GaGeTi$_{2}$ (P2$_{1}$/m, #11) | ML-r2SCAN | resistivity at 300 K 27.3 μΩ cm
β-(Al$_{x}$In$_{1-x}$)$_{2}$O$_{3}$ (x = 0.75)/β-Al$_{x}$In$_{1-x}$GaO$_{3}$ (x = 0.75) heterojunction, strained to β-Al$_{0.25}$Ga$_{1.75}$O$_{3}$ (010) | an ML model of a dielectric-dependent hybrid with spin–orbit coupling (remark: this method failed a lab check) | hole barrier from the first layer into the second -0.25 eV
B$_{6}$MgSi$_{2}$ (11$\bar{2}$0) (R3m, #160) | ML-r2SCAN+rVV10 | surface energy 2.32 J/m²
P2/c GdTaO4(010) on F-43m BN(110) | ML-r2SCAN+rVV10 (remark: this method failed a lab check) | work of separation 1.05 J/m²